Estimated by a model fitted to DFT

We ran ML-HSE06 on a nearest-neighbor pair of a Te atom occupying an O site and Ca in place of one Ga atom in beta-Ga2O3 in C2/m (remark: shallow levels aren't counted) and found that its thermodynamic +1/-1 level above the valence band is 2.19 eV.
When the P_O substitutional defect next to substitutional Ag on the Zn site in wurtzite ZnO in P63mc is calculated with ML-predicted HSE06 (remark: shallow levels aren't counted), the (+2/0) level measured from the valence band maximum is 1.15 eV.
When a nearest-neighbor pair of a lithium interstitial and tellurium on the oxygen site in monoclinic HfO2 in P21/c is calculated with surrogate HSE06 (remark: shallow levels aren't counted), the energy of the +5/+3 transition above the valence band top is 1.12 eV.
When Ba on Y's site next to Ni on Y's site in cubic Y2O3 is calculated with surrogate HSE06 (remark: shallow levels aren't counted), the transition level for -3/-4 relative to the VBM is 5.42 eV.